ML estimates for possibly hypothetical materials (not calculations):

At the ML-r²SCAN level, Sr3YGa2Sn (No. 99) shows a bulk modulus B of 34 GPa.